Machine-learning estimates for possibly hypothetical materials (not simulated directly).

[ML-r2SCAN with HSE06 band edges] ErGa₃/GaAs(001) interface (remark: this method failed a lab check; 4f levels left out): Schottky barrier height for electrons = 0.36 eV